Surrogate-model predictions

| formula | symmetry | system | method | remark | result |
|---|---|---|---|---|---|
| β-Ga2O3 | C2/m | Be_Ga substitution paired with substitutional Te on the O sublattice | ML-estimated HSE06 | - | equilibrium binding energy at the host's own trapped hole's level 1.83 eV |
| ZrO2 | - | He interstitial with charge 0, tetragonal | surrogate r2SCAN | - | long-range migration barrier 1.32 eV |
| monoclinic HfO2 | - | Mg atom occupying a Hf site next to an O_i interstitial | estimated HSE06 | - | reaction energy gain for Mg_Hf(-2) + O_i(-2) → Mg_Hf–O_i(-4) -0.52 eV |
| wurtzite GaN | P63mc | substitutional K on the Ga site directly beside the Mn_Ga substitutional defect | estimated HSE06 | - | energy lowering upon pairing, K_Ga(0) + Mn_Ga(+1) → K_Ga–Mn_Ga(+1) 1.13 eV |
| bixbyite In2O3 | Ia-3 | N_O substitutional defect adjacent to the Br_O substitutional defect | ML-predicted HSE06 | - | binding energy (positive if they attract) (Br_O(+1) + N_O(+3) → Br_O–N_O(+4)) -0.91 eV |
| SiC | - | I(Si) diffusing via V(Si) in the +1 charge state, 3C | estimated r2SCAN | - | migration barrier 5.72 eV |
| cubic Y2O3 | Ia-3 | Ba on the Y sublattice in the first coordination shell of Mn on the Y sublattice | ML-HSE06 | - | binding energy for all-neutral constituents 1.71 eV |
| ZnTe | - | interstitial Mn [+3], zinc-blende | surrogate r2SCAN | - | migration barrier 0.8 eV |
| α-Al2O3 | - | nearest-neighbor pair of interstitial Cr and substitutional P on the O sublattice | ML-predicted HSE06 | - | binding energy (positive if they attract) (P_O(0) + Cr_i(+2) → P_O–Cr_i(+2)) 1.55 eV |
| α-quartz SiO2 | - | Ba_Si-C_O complex | surrogate HSE06 | shallow levels aren't counted | +1/0 ionization level above the VBM 3.66 eV |
| romarchite (SnO) | - | F occupying one O site directly beside substitutional Zn on the Sn site | ML-predicted HSE06 | shallow levels aren't counted | E(0/-1) − E_VBM 0.23 eV |
| BAs | - | vacancy-assisted Zr on B sites (with V_B) [0], zinc-blende | estimated r2SCAN | - | migration barrier 4.09 eV |
| rutile SnO2 | - | 1NN complex of Al substituting for Sn with Te occupying one O site | ML-predicted HSE06 | shallow levels aren't counted | +3/+1 level below the conduction band minimum 1.62 eV |
| rutile TiO2 | P42/mnm | Mn replacing a Ti atom beside a Ga atom occupying a Ti site | ML-predicted HSE06 | - | charge-conserving binding energy for Ga_Ti(-1) + Mn_Ti(+2) → Ga_Ti–Mn_Ti(+1) 0.24 eV |
| hafnon, HfSiO4 | - | Sb_int with charge 0 | surrogate HSE06 | - | rate-limiting migration barrier 0.43 eV |
| quartz-type GeO2 | - | Be at a Ge site paired with S replacing an O atom | ML-estimated HSE06 | shallow levels aren't counted | -1/-2 ionization level above the VBM 3.91 eV |
| α-Ge | - | nearest-neighbor pair of a Co atom at an interstitial site and Cd substituting for Ge | ML-predicted HSE06 | - | binding energy for Cd_Ge(-2) + Co_i(+1) → Cd_Ge–Co_i(-1) 0.74 eV |
| zinc-blende GaSb | F-43m | Ag_Ga-In_Ga complex | ML-predicted HSE06 | - | binding energy for all-neutral constituents 0.03 eV |
| zinc-blende InP | - | single P vacancy next to substitutional Ca on the In site | ML-HSE06 | shallow levels aren't counted | +2/0 thermodynamic level (from VBM) 0.46 eV |
| silicon | - | defect pair of a substitutional vanadium atom and an interstitial cobalt atom | ML-estimated HSE | - | E_bind for vanadium_Si⁻ + Co_i⁺ ⇌ (vanadium_Si-Co_i)⁰ (energy released on pairing) 0.97 eV |
| wurtzite AlN | - | single Fe interstitial and Be occupying one Al site side by side | estimated HSE06 | - | pair binding energy for a Fermi level at the conduction band's bottom 0.45 eV |
| diamond (C) | - | Al_C-Pd_C complex | ML-predicted HSE06 | - | complex binding energy with E_F at mid-gap 1.26 eV |
| ZrSiO4 | I41/amd | As migration by the vacancy mechanism, zircon-type, on O's site, paired with a vacancy of O, charge -1 | surrogate r2SCAN | - | activation energy for migration 3.9 eV |
| cuprite Cu2O | - | first-neighbour pair formed by P substituting for Cu and S at a site normally held by O | surrogate HSE06 | - | pair binding energy (P_Cu(+2) + S_O(0) → P_Cu–S_O(+2)) 0.09 eV |